Approximate values from a learned model for known or invented materials

ML-PBEsol+U run on triclinic AgHgF6 (P-1) finished: clamped-ion polarisability = 15.4 Å³ per formula unit
ML-DFT (r2SCAN) run on huntite-type SmGa3(BO3)4 finished: clamped-ion polarisability = 20.6 Å³ per formula unit
ML-hybrid DFT (HSE06) run on cubic Na2PuI6 (Fm-3m) finished: clamped-ion polarisability = 43.9 Å³ per formula unit
ML-hybrid DFT (HSE06) run on orthorhombic SrY2O4 (Pnma) finished: clamped-ion polarisability = 11.5 Å³ per formula unit
ML-hybrid DFT (HSE06) run on Sc5Ag2Ge2Bi3Se15 (R3m) finished: clamped-ion polarisability = 85 Å³ per formula unit
ML-hybrid DFT (HSE06) run on triclinic Ca2ZrRuGe2O10 (P-1) finished: clamped-ion polarisability = 23.9 Å³ per formula unit
ML-r2SCAN+rVV10 and PBEsol+U run on orthorhombic Ba2CaTeS2 (Pnma) finished: clamped-ion polarisability = 27.2 Å³ per formula unit
ML-r2SCAN+U and HSE06 run on orthorhombic ZnCoV4O12 (Cmc2_1) finished: clamped-ion polarisability = 29.0 Å³ per formula unit